Estimates for ideal, clean interfaces

{"compound": "Fdd2 Au2O3(010) on R-3c LaAlO3(10-14)", "method": "ML-r²SCAN+rVV10", "work of separation (WoS) [J m⁻²]": 2.56}
{"compound": "film of V3Ge(100) on P(010)", "method": "ML-r²SCAN+rVV10", "remark": "this method failed a lab check: work of separation", "work of separation (WoS) [J m⁻²]": 2.75}